formula, symmetry, method, estimated band gap [eV]
BiF3, C2/m, ML-HSE06, 6.29